ML estimates for known or invented materials (not first-principles results)

We ran ML-r²SCAN + SOC on triclinic CaZnO2 (space group P1) and found that its valence spin splitting coefficient α is 0.0836 eV Å. We ran ML-r²SCAN + SOC on P20H20N2O6 (space group P-1) and found that its valence spin splitting coefficient α is 0.0000 eV Å. We ran ML-r²SCAN + SOC on monoclinic Ca10Ra2Se9O3 (space group P21) and found that its valence spin splitting coefficient α is 0.0977 eV Å. We ran ML-r²SCAN + SOC on triclinic C13H12AgN3S2 (space group P-1) and found that its valence spin splitting coefficient α is 0.0000 eV Å. We ran ML-r²SCAN + SOC on triclinic Mn2Se4O11 (space group P-1) and found that its valence spin splitting coefficient α is 0.0000 eV Å. When Ba2Sn3S6 (space group Pnma) is calculated with ML-r²SCAN + SOC, the valence spin splitting coefficient α is 0.0000 eV Å. We ran ML-r²SCAN + SOC on rhombohedral Lu2BaRb7B15O30 (space group R32) and found that its valence spin splitting coefficient α is 0.0823 eV Å. We ran ML-r²SCAN + SOC on monoclinic Rb3AgSb2O8 (space group C2/m) and found that its valence spin splitting coefficient α is 0.0000 eV Å. We ran ML-r²SCAN + SOC on cubic SnCa4As4 (space group P-43n) and found that its valence spin splitting coefficient α is 0.0511 eV Å. When orthorhombic TaO2SbF6 (space group Cmmm) is calculated with ML-r²SCAN + SOC, the valence spin splitting coefficient α is 0.0000 eV Å. We ran ML-r²SCAN + SOC on orthorhombic Sr6PN2Cl3 (space group Fddd) and found that its valence spin splitting coefficient α is 0.0000 eV Å. When tetragonal Cr2Se2O7 (space group P4/n) is calculated with ML-r²SCAN + SOC, the valence spin splitting coefficient α is 0.0000 eV Å.